{"formula": "non-crystalline germanium zirconium titanium oxide (Ge0.53Zr0.39Ti0.08O2)", "xc": "ML-r2SCAN with HSE06's shift", "remark": "a learned potential made the glass; this method failed a lab check", "n(633 nm)": 1.929}
{"formula": "AgIn5Te4S4", "sg": "P-42m, no. 111", "case": "at a temperature of 300 K", "xc": "ML-r2SCAN+rVV10", "lattice contribution to the thermal diffusivity [mm²/s]": 1.30}
{"formula": "Be3GaN3", "sg": "Pnma, no. 62", "xc": "ML-r2SCAN shifted to the HSE06 gap", "n_c(589 nm)": 2.22}
{"formula": "In5As3Se3", "sg": "Pmm2, no. 25", "xc": "ML-r2SCAN meta-GGA", "electronic polarizability [Å³ per formula unit]": 56.6}